GdHf3Sc3Ni2Hg5Os4 (space group Pmm2) by ML-r2SCAN -> plasma energy ħω_p (r2SCAN) 3.1 eV
non-crystalline Si52N38O10 (at.%, density 2.184 g/cm³) by ML-r²SCAN+rVV10 (remark: a learned potential made the glass) -> energy of formation ΔEf -1.0 eV atom⁻¹